Surrogate-model predictions

I4_1md NbAs (101) with a P6_3/mmc Cd (0001) overlayer by estimated r2SCAN+rVV10 -> work of separation 1.52 J/m²